- NaCl-type InTe(100)/cubic RuSi(100): ML-r²SCAN+rVV10 with HSE06 band edges (remark: this method failed a lab check) φ_Bn 0.43 eV
- cubic AuZn(100)/cubic CuI(110): ML-r²SCAN+rVV10 with HSE06 band edges (remark: this method failed a lab check) φ_Bn 1.73 eV
- cubic YZn(110)/rhombohedral CaPtF6(01-12): ML-r²SCAN+rVV10 with HSE06 band edges (remark: this method failed a lab check) φ_Bn 1.13 eV
- monoclinic Pd5B2(100)/cubic GeTe(100): ML-r²SCAN+rVV10 with HSE06 band edges (remark: this method failed a lab check) φ_Bn 0.41 eV
- cubic ZrN(100)/cubic Y2Ti2O7(110): ML-r²SCAN+rVV10 with HSE06 band edges (remark: this method failed a lab check) φ_Bn 0.44 eV
- face-centered cubic Pd(100)/cubic MgSe2(100): ML-r²SCAN+rVV10 with HSE06 band edges (remark: this method failed a lab check) φ_Bn 1.78 eV
- hexagonal Re(0001)/cubic BaSnO3(100): ML-r²SCAN+rVV10 with HSE06 band edges (remark: this method failed a lab check) φ_Bn -0.45 eV
- MgCu2-type ScNi2(111)/rhombohedral Ge4As2Te7(0001): ML-r²SCAN+rVV10 with HSE06 band edges (remark: this method failed a lab check) φ_Bn 0.06 eV